Estimates for ideal, clean interfaces

crystal & method & remark & work of separation [J/m²] \\
\hline
Pm-3m LaZn(111) on Im-3m Mo(110) & ML-estimated r2SCAN+rVV10 & - & 3.05 \\
Rb$_{2}$TeCl$_{6}$(100) [Fm$\bar{3}$m]/OsAl$_{2}$(001) [I4/mmm] junction & ML-estimated r2SCAN+rVV10 & - & 0.39 \\
Fm-3m LaH2(111) on Pnma SnS(100) & ML-estimated r2SCAN+rVV10 & this method failed a lab check: work of separation & 0.82 \\
SrSn(111) [Cmcm]/Ge(100) [Fd$\bar{3}$m] junction & ML-estimated r2SCAN+rVV10 & this method failed a lab check: work of separation & 1.35 \\